Estimates for ideal, clean interfaces

Task: estimate the ML-estimated r²SCAN+rVV10 result for tetragonal FePd(001) deposited on tetragonal La2BiO2(103).
Answer: separation work 2 J/m^2

Task: estimate the ML-estimated r²SCAN+rVV10 result for cubic TiW(100) [bcc (100)] deposited on cubic SrZrO3(100) (remark: this method failed a lab check: work of separation).
Answer: separation work 2.1 J/m^2